{"compound": "PtHfS4(1 0 0) slab", "space_group": "P2/m, no. 10", "method": "ML-r2SCAN+rVV10", "ionization energy [eV]": 6.38}
{"compound": "CAsOF7", "space_group": "P-1", "system": "at 300 K", "method": "ML-r2SCAN", "κ_lat without phonon-isotope scattering [W/m·K]": 0.84}
{"compound": "Sc8C3OS3", "space_group": "R-3m, no. 166", "method": "ML-r2SCAN", "K0 [GPa]": 121}
{"compound": "Ce3MgSc3(0 1 0) slab", "space_group": "Cmcm, no. 63", "method": "ML-r2SCAN", "E_surf [J/m²]": 0.99}